Estimated by a model fitted to DFT

Within estimated r2SCAN+rVV10, Ir3Ge7(100) (Im-3m) on a UO3(100) (Pm-3m) substrate (remark: this method failed a lab check: work of separation) is found to have a work of separation of 1.3 J/m2.
Fm-3m ZrN(100) on P63/mmc Be(0001) was studied in estimated r2SCAN+rVV10, where its work of separation equals 2.1 J/m2.
Within estimated r2SCAN+rVV10, NbIr3(111) (Pm-3m) on an YSi2(001) (I4_1/amd) substrate is found to have a work of separation of 4 J/m2.
Within estimated r2SCAN+rVV10, InAs(111)A (F-43m) on a KSmS2(0001) (R-3m) substrate is found to have a work of separation of 0.3 J/m2.
HfW2(110) (Fd-3m) on a Ti2GaC(10-10) (P6_3/mmc) substrate was studied in estimated r2SCAN+rVV10, where its work of separation equals 3.8 J/m2.
Pm-3m NiAl(110) on I4/mcm Nb5Si3(110) was studied in estimated r2SCAN+rVV10, where its work of separation equals 3.6 J/m2.
Within estimated r2SCAN+rVV10, Ti5Te4(100) (I4/m) on a ZrPtGe(100) (Pnma) substrate is found to have a work of separation of 1.8 J/m2.
TiB(001) (Pnma) on a ZnP2(001) (P4_32_12) substrate was studied in estimated r2SCAN+rVV10 (remark: this method failed a lab check: work of separation), where its work of separation equals 2.2 J/m2.
Within estimated r2SCAN+rVV10, K(110) on top of MoSi-terminated Mo3Si(001) (remark: this method has passed no lab check, and failed one on pairs that react) is found to have a work of separation of 1.1 J/m2.
AgBr(100) (Fm-3m) on a CaZn2P2(0001) (P-3m1) substrate was studied in estimated r2SCAN+rVV10, where its work of separation equals 0.7 J/m2.
Within estimated r2SCAN+rVV10, TaN(100) (Fm-3m) on a GaS(0001) (P6_3/mmc) substrate (remark: this method failed a lab check: work of separation) is found to have a work of separation of 1 J/m2.
P2/c GdTaO4(001) on R3m MoS2(0001) was studied in estimated r2SCAN+rVV10, where its work of separation equals 0.4 J/m2.
NbN(10-11) (P-6m2) on a Li2Te(111) (Fm-3m) substrate was studied in estimated r2SCAN+rVV10 (remark: this method failed a lab check: work of separation), where its work of separation equals 1.6 J/m2.
Within estimated r2SCAN+rVV10, Ag2ZnSnS4(001) (I-42m) on a Cs2S(001) (Pnma) substrate is found to have a work of separation of 0.7 J/m2.
FePt(101) (P4/mmm) on a Ta2N(11-2-1) (P-31m) substrate was studied in estimated r2SCAN+rVV10, where its work of separation equals 4.1 J/m2.
W(110) (Im-3m) on an AuSn(0001) (P6_3/mmc) substrate was studied in estimated r2SCAN+rVV10, where its work of separation equals 3.4 J/m2.